At the ML-r2SCAN shifted to the HSE06 gap level, K6Ca2PuAm3O18 (R-3) shows a refractive index at 589 nm of 2.19. At the ML-r2SCAN+rVV10 shifted to the HSE06 gap level, C12H14CuF3O2 (P-1) shows a refractive index at 589 nm of 1.71. At the ML-r2SCAN+U shifted to the HSE06 gap level, HfNi2O4 (Pnma) shows a refractive index at 589 nm of 2.15. At the ML-r2SCAN+rVV10 shifted to the HSE06 gap level, La3Li2NaPb6S12 (P212121) shows a refractive index at 589 nm of 3.23. At the ML-r2SCAN shifted to the HSE06 gap + SOC level, O12RaRb4U3 (Im-3m) shows a refractive index at 589 nm of 2.02. At the ML-r2SCAN shifted to the HSE06 gap level, Be2Hg2Nb2S6Se (Cmc21) shows a refractive index at 589 nm of 3.39. According to ML-r2SCAN+rVV10 shifted to the HSE06 gap, BaCa3O4 (P63/mmc) has a refractive index at 589 nm of 1.90. According to ML-r2SCAN+rVV10 shifted to the HSE06 gap, CsS2Y (R-3m) has a refractive index at 589 nm of 2.25. At the ML-r2SCAN shifted to the HSE06 gap level, AgBiMo2O8 (I-4) shows a refractive index at 589 nm of 2.44. At the ML-r2SCAN shifted to the HSE06 gap level, LiMgH3 (Cmcm) shows a refractive index at 589 nm of 1.88. At the ML-r2SCAN+rVV10 shifted to the HSE06 gap level, Cl12K2Sn3Ti (P-1) shows a refractive index at 589 nm of 2.17. At the ML-r2SCAN+U shifted to the HSE06 gap level, cadmium metaniobate (P1) shows a refractive index at 589 nm of 2.30. According to ML-r2SCAN+U shifted to the HSE06 gap, weberite-type CrF7MgNa2 has a refractive index at 589 nm of 1.42. At the ML-r2SCAN shifted to the HSE06 gap level, Al2As4SiZn (I-42m) shows a refractive index at 589 nm of 3.38. At the ML-r2SCAN+rVV10 shifted to the HSE06 gap level, AlBiS4Sr (Cmcm) shows a refractive index at 589 nm of 2.77. According to ML-r2SCAN shifted to the HSE06 gap, Bi2BrO4Yb (P4/mmm) has a refractive index at 589 nm of 2.23. At the ML-r2SCAN shifted to the HSE06 gap level, LiMgTa2O6F (Imma) shows a refractive index at 589 nm of 1.91. At the ML-r2SCAN shifted to the HSE06 gap level, C2KN4Y (Pbcn) shows a refractive index at 589 nm of 1.87. According to ML-r2SCAN shifted to the HSE06 gap, Bi2O7Ra2 (P21) has a refractive index at 589 nm of 2.37. At the ML-r2SCAN+rVV10 shifted to the HSE06 gap level, F2NbO2Tl (Amm2) shows a refractive index at 589 nm of 2.06. At the ML-r2SCAN+U shifted to the HSE06 gap level, BiO4Tm (I41md) shows a refractive index at 589 nm of 2.37. According to ML-r2SCAN+rVV10 shifted to the HSE06 gap, CMoN2Na4O4 (P2/c) has a refractive index at 589 nm of 1.90. According to ML-r2SCAN shifted to the HSE06 gap, Ba9Sr3Mo4N16 (P21) has a refractive index at 589 nm of 2.47. According to ML-r2SCAN+rVV10 shifted to the HSE06 gap, CaSb2Sr2 (Ibam) has a refractive index at 589 nm of 3.60.